crystal & symmetry & system & functional & result \\
\hline
R-3m MoB2(10-14) on Pnnm FeSe2(010) & - & - & ML-r2SCAN+rVV10 & minimum interfacial distance 2.08 Å \\
Bi2O2Ra2Te3 & No. 12 & at 300 K & ML-r2SCAN+rVV10 & LTC along the c-axis 0.93 W/(m·K) \\
Cl12Eu2Ge3Te2Tl2 & No. 15 & - & ML-HSE06 & predicted band gap with SOC 1.91 eV \\
Ba13Bi4La4O15 & No. 11 & - & ML-r2SCAN+rVV10 & DOS-weighted average phonon frequency ωav 181 cm-1 \\